Machine-learning estimates, not calculations

{"compound": "R-3m Y2C(10-14) on P-6m2 WC(10-10)", "method": "ML-predicted r2SCAN+rVV10", "work of separation [J m-2]": 3.1}
{"compound": "film of Au(110) on SrF2(110)", "method": "ML-predicted r2SCAN+rVV10", "remark": "this method failed a lab check: work of separation", "work of separation [J m-2]": 0.7}
{"compound": "I41/amd WB(112) on Fd-3m LaPt2(100)", "method": "ML-predicted r2SCAN+rVV10", "work of separation [J m-2]": 3}
{"compound": "I4/mcm Nb5Si3(100) on Pm-3m Ni3Si(110)", "method": "ML-predicted r2SCAN+rVV10", "work of separation [J m-2]": 5.1}
{"compound": "film of Pd7Se4(110) on IrO2(100)", "method": "ML-predicted r2SCAN+rVV10", "work of separation [J m-2]": 1.7}
{"compound": "Im-3m V(110) on R-3 MgTiO3(0001)", "method": "ML-predicted r2SCAN+rVV10", "remark": "this method failed a lab check: work of separation", "work of separation [J m-2]": 2.3}
{"compound": "film of MgPd(110) on Ta2GaC(0001)", "method": "ML-predicted r2SCAN+rVV10", "work of separation [J m-2]": 3.5}
{"compound": "P63/mmc Ti2GaN(0001) on I4/mcm CuAl2(211)", "method": "ML-predicted r2SCAN+rVV10", "work of separation [J m-2]": 4.1}
{"compound": "Pm-3m TmAu(111) on Fd-3m C(111)", "method": "ML-predicted r2SCAN+rVV10", "remark": "this method failed a lab check: work of separation", "work of separation [J m-2]": 3.3}
{"compound": "P63/mmc Nb2AlC(0001) on Fm-3m CaS(100)", "method": "ML-predicted r2SCAN+rVV10", "remark": "this method failed a lab check: work of separation", "work of separation [J m-2]": 1.4}
{"compound": "film of CoSn(0001) on SnTe(111)", "method": "ML-predicted r2SCAN+rVV10", "remark": "this method failed a lab check: work of separation", "work of separation [J m-2]": 1.3}
{"compound": "Tl(0001) on ZrO2(001) (tetragonal zirconia structure)", "method": "ML-predicted r2SCAN+rVV10", "remark": "this method failed a lab check: a work of adhesion's change between two substrates", "work of separation [J m-2]": 0.5}
{"compound": "film of LaMg(110) on YGa2(10-11)", "method": "ML-predicted r2SCAN+rVV10", "work of separation [J m-2]": 2}
{"compound": "film of MgAg(100) on LuS(100)", "method": "ML-predicted r2SCAN+rVV10", "work of separation [J m-2]": 1.3}
{"compound": "Pt(001) on NiSi2(110) (fluorite structure)", "method": "ML-predicted r2SCAN+rVV10", "remark": "this method has passed no lab check, and failed one on pairs that react", "work of separation [J m-2]": 4.4}
{"compound": "film of orthorhombic BaTiO3(010) on CsICl2(01-12)", "method": "ML-predicted r2SCAN+rVV10", "work of separation [J m-2]": 0.5}